an ML model of a learned potential gives amorphous Si48La48V4 oxide a density of 4.49 g/cm³.

an ML model of a learned potential gives amorphous As83Sr17 oxide a density of 3.79 g/cm³.

an ML model of a learned potential predicts that a-Zr0.56Si0.31Y0.13O1.07N0.58 has a density of 4.68 g/cm³.

an ML model of a learned potential gives amorphous As52In12Se28Te8 a density of 4.84 g/cm³.